KAsTeO6 (P312, no. 149) by ML-DFT-r2SCAN → estimated lowest direct energy gap with spin–orbit effects 4.0 eV
PbMgI6 (R-3) by ML-r2SCAN+rVV10 → estimated lowest direct energy gap with spin–orbit effects 0.7 eV